In0.4375Al0.375Ga0.1875P/GaAs0.875Sb0.125, strained to GaAs (001)
functional: ML-HSE06 + SOC
remark: this method failed a lab check
valence-band offset (In0.4375Al0.375Ga0.1875P minus GaAs0.875Sb0.125): -0.9 eV

Cd0.0625Mg0.9375S0.5625Se0.125Te0.3125/GaAs0.0625Sb0.9375, strained to GaSb (001)
functional: ML-HSE06 + SOC
remark: this method failed a lab check
valence-band offset (Cd0.0625Mg0.9375S0.5625Se0.125Te0.3125 minus GaAs0.0625Sb0.9375): -1.7 eV

In0.375Al0.5625Ga0.0625N/In0.1875Al0.1875Ga0.625N, strained to GaN (0001)
functional: ML-HSE06 + SOC
remark: this method failed a lab check
valence-band offset (In0.375Al0.5625Ga0.0625N minus In0.1875Al0.1875Ga0.625N): 0.0 eV

In0.125Ga0.875N/In0.125Al0.5625Ga0.3125N, strained to Al0.4375Ga0.5625N (0001)
functional: ML-HSE06 + SOC
remark: this method failed a lab check
valence-band offset (In0.125Ga0.875N minus In0.125Al0.5625Ga0.3125N): 0.4 eV

AlAs0.875Sb0.125/In0.3125Al0.6875As0.75P0.25, strained to InP (001)
functional: ML-HSE06 + SOC
remark: this method failed a lab check
valence-band offset (AlAs0.875Sb0.125 minus In0.3125Al0.6875As0.75P0.25): 0.1 eV

In0.25Al0.0625Ga0.6875P/GaAs, strained to GaAs0.875P0.125 (110)
functional: ML-HSE06 + SOC
remark: this method failed a lab check
valence-band offset (In0.25Al0.0625Ga0.6875P minus GaAs): -0.5 eV

Zn0.5Cd0.5Te/Cd0.3125Mg0.6875Se, strained to ZnTe (001)
functional: ML-HSE06 + SOC
remark: this method failed a lab check
valence-band offset (Zn0.5Cd0.5Te minus Cd0.3125Mg0.6875Se): 1.4 eV

AlAs0.9375Sb0.0625/In0.3125Al0.6875As0.125P0.875, strained to GaAs (110)
functional: ML-HSE06 + SOC
remark: this method failed a lab check
valence-band offset (AlAs0.9375Sb0.0625 minus In0.3125Al0.6875As0.125P0.875): 0.4 eV